| compound | space group | method | plasma frequency ωp [eV] |
|---|---|---|---|
| BaRhSi₃ (barium rhodium silicide) | I4mm | ML-r2SCAN meta-GGA | 4.28 |
| intermetallic Y₄RuSn | C2/c | ML-r2SCAN meta-GGA | 1.83 |
| intermetallic GdMgRh₂ | P4/mmm | ML-r2SCAN meta-GGA | 4.85 |
| Ni₄RbS₈ (nickel rubidium sulfide) | C2/m | ML-r2SCAN meta-GGA | 1.20 |
| PrAg₂Si₂ (praseodymium silver silicide) | I4/mmm | ML-r2SCAN meta-GGA | 4.53 |
| intermetallic CoRh₁₅Zn₄ | P4/mmm | ML-r2SCAN meta-GGA | 4.24 |
| Ti₃RuAl₃Ge₂ (titanium ruthenium aluminum germanide) | P6̄2m | ML-r2SCAN meta-GGA | 2.22 |
| TaZn₂B₂ (tantalum zinc boride) | Cmc2₁ | ML-r2SCAN meta-GGA | 4.60 |